Machine-learning estimates, not calculations

Q: What does ML-r2SCAN+rVV10 give for the cubic TiN (100)/hexagonal WC (10-10) interface?
A: The work of separation (WoS) is 2.1 J/m^2.

Q: What does ML-r2SCAN+rVV10 give for the tetragonal TaO2 (100)/tetragonal NbIr (101) interface?
A: The work of separation (WoS) is 3.4 J/m^2.

Q: What does ML-r2SCAN+rVV10 give for the rhombohedral Cs2O (10-14)/tetragonal BaHBr (001) interface?
A: The work of separation (WoS) is 0.2 J/m^2.

Task: estimate the ML-r2SCAN+rVV10 result for the cubic Nb (110)/cubic CuCl (110) interface (remark: this method failed a lab check: work of separation).
Answer: work of separation (WoS) 2.4 J/m^2

Task: estimate the ML-r2SCAN+rVV10 result for the cubic RhSi (111)/hexagonal ZrTe (11-20) interface.
Answer: work of separation (WoS) 2.6 J/m^2

Q: What does ML-r2SCAN+rVV10 give for Fm-3m Cu(111) on P21/c Ag2SiS3(001) (remark: this method failed a lab check: work of separation)?
A: The work of separation (WoS) is 1.2 J/m^2.

Task: estimate the ML-r2SCAN+rVV10 result for the W (110) (Im-3m)/tetragonal BaO2 (001) interface (remark: this method failed a lab check: work of separation).
Answer: work of separation (WoS) 4.4 J/m^2

Q: What does ML-r2SCAN+rVV10 give for the cubic ScPt (110)/orthorhombic NdRhO3 (001) interface (remark: this method failed a lab check: work of separation)?
A: The work of separation (WoS) is 3.6 J/m^2.

Q: What does ML-r2SCAN+rVV10 give for the orthorhombic SrSn (010)/tetragonal BaTiO3 (110) interface (remark: this method failed a lab check: work of separation)?
A: The work of separation (WoS) is 0.9 J/m^2.

Q: What does ML-r2SCAN+rVV10 give for the cubic FeCo (110)/tetragonal In (101) interface?
A: The work of separation (WoS) is 2.5 J/m^2.

Task: estimate the ML-r2SCAN+rVV10 result for P42/mnm V8N(110) on P-4m2 AlGaAs2(100) [zincblende (110)] (remark: this method failed a lab check: work of separation).
Answer: work of separation (WoS) 2.7 J/m^2

Task: estimate the ML-r2SCAN+rVV10 result for the cubic Pd (100)/monoclinic Gd3BiO3 (100) interface (remark: this method failed a lab check: work of separation).
Answer: work of separation (WoS) 2.8 J/m^2

Task: estimate the ML-r2SCAN+rVV10 result for Fd-3m LaRu2(110) on P-4m2 Ga2AsP(100) [zincblende (110)] (remark: this method failed a lab check: work of separation).
Answer: work of separation (WoS) 2.6 J/m^2

Q: What does ML-r2SCAN+rVV10 give for the hexagonal ThNi2 (0001)/trigonal Mg3Sb2 (10-11) interface (remark: this method failed a lab check: work of separation)?
A: The work of separation (WoS) is 2 J/m^2.

Q: What does ML-r2SCAN+rVV10 give for Fm-3m YP(100) on Fm-3m Al(100)?
A: The work of separation (WoS) is 1.1 J/m^2.

Q: What does ML-r2SCAN+rVV10 give for the monoclinic NbSb2 (10-1)/tetragonal V5Si3 (100) interface?
A: The work of separation (WoS) is 2.7 J/m^2.